Estimates for ideal, clean interfaces

crystal & functional & remark & W$_{sep}$ [J m-2] \\
\hline
D03 Fe$_{3}$Al(100)/hexagonal TaSi$_{2}$(0001) junction & surrogate r²SCAN+rVV10 & - & 4.49 \\
orthorhombic MgSiN$_{2}$(010)/trirutile Bi$_{2}$MgO$_{6}$(101) junction & surrogate r²SCAN+rVV10 & - & 3.31 \\
AlN(10$\bar{1}$0) covered by Os(0001) & surrogate r²SCAN+rVV10 & this method failed its lab check & 2.95 \\
MgF$_{2}$(110) covered by Ce(111) & surrogate r²SCAN+rVV10 & this method failed a lab check: a work of adhesion's change between two substrates & 0.88 \\
I4/m Ti5Te4(110) on P21/c MoO2(10-1) & surrogate r²SCAN+rVV10 & - & 1.06 \\
P63/mmc Tm(0001) on Pm-3m SrZrO3(100) & surrogate r²SCAN+rVV10 & this method failed a lab check: work of separation & 2.16 \\
fluorite-type PtIn$_{2}$(111)/paraelectric BaAl$_{2}$O$_{4}$(0001) junction & surrogate r²SCAN+rVV10 & this method failed a lab check: work of separation & 1.08 \\
Cmcm CaAg(010) on P6/mmm NbB2(0001) & surrogate r²SCAN+rVV10 & - & 2.37 \\
monoclinic Pt$_{3}$Si(10$\bar{1}$)/fluorite-type HgF$_{2}$(110) junction & surrogate r²SCAN+rVV10 & this method failed a lab check: work of separation & 1.84 \\
rhombohedral PdCoO$_{2}$(01$\bar{1}$2)/tetragonal Zr$_{2}$Ni(211) junction & surrogate r²SCAN+rVV10 & - & 4.45 \\
orthorhombic Ti$_{3}$B$_{4}$(001)/orthorhombic CaNb$_{2}$O$_{4}$(010) junction & surrogate r²SCAN+rVV10 & this method failed a lab check: work of separation & 0.73 \\
CsCl-type NdZn(100)/rhombohedral NaScO$_{2}$(10$\bar{1}$4) junction & surrogate r²SCAN+rVV10 & this method failed a lab check: work of separation & 0.9 \\